None of the values below was calculated or measured; each is a machine-learned estimate of what the named method would yield. Some random noise has been added.

The ML-estimated HSE06 hybrid DFT binding energy (positive if they attract) (between neutral defects) for a defect pair of antimony replacing selenium and a hafnium interstitial in zincblende zinc(II) selenide is about 3.2 eV.
Density functional theory with ML-estimated HSE06 hybrid DFT puts the complex binding energy for neutral pair from neutral constituents (positive means attraction) for a bismuth substitutional on hafnium complexed with a hafnium vacancy defect in o-HfO2 (Pca21, orthorhombic) at 3.5 eV.
The table lists the ML-estimated HSE06 hybrid DFT binding energy (positive if they attract) (between neutral defects) for the N-Cu pair (N_i–Cu_Ga) in beta-gallium(III) oxide (#12) as 2.00 eV.
The ML-estimated HSE06 hybrid DFT number for the binding energy (positive if they attract) (between neutral defects) of Pt_{i}-Ru_{W} in 2H-WSe2 is about 1.2 eV.
For Sc on the Mo sublattice directly beside the Mo vacancy in ML MoSe2, the neutral-pair binding energy at the ML-estimated HSE06 hybrid DFT level of theory is about 0.66 eV.
If you need the pair binding energy (neutral defects, positive means attraction) for the (Bi(F)–Sc(i)) defect complex in fluorite calcium fluoride, ML-estimated HSE06 hybrid DFT gives about 3.3 eV.
In this work, the binding energy (positive if they attract) (between neutral defects) for Si on O's site next to interstitial Ag in monoclinic HfO2 (P21/c) at the ML-estimated HSE06 hybrid DFT level is about 3.01 eV.
Modelling the Mo interstitial paired with the Ta interstitial in θ-aluminium oxide with ML-estimated HSE06 hybrid DFT, one finds that the pair binding energy (energy released on pairing) for neutral defects is 2.3 eV.
Method: ML-estimated HSE06 hybrid DFT; property: binding energy of the complex for neutral defects (positive if bound); structure: the Ru interstitial complexed with the Ta interstitial in monoclinic hafnia (No. 14); value: 0.6 eV.
The predicted association energy for neutral defects (isolated defects minus complex) for Ge on Ti's site next to interstitial Li in rutile TiO2 (P42/mnm), using ML-estimated HSE06 hybrid DFT, is 0.50 eV.
The table lists the ML-estimated HSE06 hybrid DFT pair binding energy (neutral pair from neutral constituents, energy cost of separating the pair) for boron at an interstitial site complexed with arsenic-site oxygen in CuAu-I ordered In0.5Ga0.5As (P-4m2, ordered arrangement of the alloy atoms) as 2.31 eV.
The ML-estimated HSE06 hybrid DFT prediction for the binding energy (positive if they attract) (between neutral defects) of the Ta-Hf pair (Ta_i–Hf_i) in 4H-SiC is 3.2 eV.
The entry for Cr on the Mo site next to As on the Mo site in 2H-MoS2 records the ML-estimated HSE06 hybrid DFT complex binding energy (neutral defects, energy cost of separating the pair) as 0.4 eV.
